Compound	Space group	System	Functional	Remark	Result
monoclinic Mg$_{2}$Ru$_{3}$O$_{8}$	C2/m	-	ML-r2SCAN meta-GGA	-	m$_{e}$* 4.7 m0
trigonal ordered Hg$_{0.8}$Cd$_{0.2}$S	P3m1	(11$\bar{2}$0) surface	ML-r2SCAN+rVV10	-	surface energy per unit area 0.34 J/m2
praseodymium oxyselenide (01$\bar{1}$1) [P$\bar{3}$m1]/strontium disulfide (112) [I4/mcm] junction	-	-	ML-r2SCAN+rVV10 with HSE06 band edges	4f levels left out	valence-band offset (Pr$_{2}$O$_{2}$Se minus SrS$_{2}$) -0.63 eV
triclinic ordered Sr$_{2}$AgHg$_{0.5}$Mg$_{1.5}$V$_{3}$S$_{12}$	P1	-	ML-r2SCAN meta-GGA	-	predicted band gap E$_{g}$ 1.21 eV
tetragonal ordered CdSn$_{0.5}$Si$_{0.5}$P$_{2}$	I$\bar{4}$	(1 1 0) surface	an ML model of the study of adsorption in HSE06+D4 (starting from r2SCAN's structures)	-	CO adsorption energy (HSE06+D4) -0.59 eV
Nb5Te4 on AlN(10-10)	-	-	ML-r2SCAN with HSE06 band edges	this method failed a lab check	n-SBH 2.64 eV
tetragonal CoIr$_{5}$	P4/mmm	-	ML-DFT (PBEsol)	-	electron-phonon resistivity at 300 K 9.7 μΩ-cm
cubic LiBr	Fm$\bar{3}$m	-	ML-r2SCAN meta-GGA	-	predicted band gap E$_{g}$ 5.87 eV
junction between strontium titanate and LaAl$_{x}$Sc$_{1-x}$O$_{3}$ (x = 0.25), pseudomorphic on BaSn$_{0.75}$Ge$_{0.25}$O$_{3}$(001)	-	-	an ML model of a dielectric-dependent hybrid + SOC	this method failed a lab check	valence-band offset (SrTiO$_{3}$ minus LaAl$_{0.25}$Sc$_{0.75}$O$_{3}$) 0.37 eV
monoclinic Mg$_{5}$PaAs$_{5}$S$_{2}$N$_{2}$	C2/m	-	ML-r2SCAN meta-GGA	-	formation enthalpy -1.02 eV/atom
tetragonal Rb$_{2}$Ge$_{2}$Se$_{5}$	I$\bar{4}$2m	temperature: 300	ML-r2SCAN+rVV10	-	average lattice thermal conductivity κ$_{L}$ at 300 K without isotope scattering (Boltzmann transport equation, r2SCAN) 0.37 W m⁻¹ K⁻¹
monoclinic Bi$_{2}$Te$_{3}$	C2/m	point defect Sb$_{Te}$	ML-DD-RSH-CAM	further charges may be stable	trap level E$_{t}$ − E$_{v}$ (0/+) 0.34 eV
trigonal Dy$_{12}$Cd$_{5}$In$_{5}$Ru$_{2}$	P$\bar{3}$	-	ML-r2SCAN meta-GGA	-	plasma frequency ω$_{p}$ 2.03 eV
rhombohedral InScSe$_{2}$	R$\bar{3}$m	at a temperature of 300 K	ML-r2SCAN+rVV10	-	k$_{L}$ (no isotope scattering) 1.33 W m⁻¹ K⁻¹
monoclinic CsNbBr$_{6}$	C2/c	-	ML-r2SCAN+rVV10	-	m$_{e}$* 2.36 m0
cubic PtBe	P2$_{1}$3	-	ML-HSE06 hybrid DFT	-	predicted band gap E$_{g}$ 0.00 eV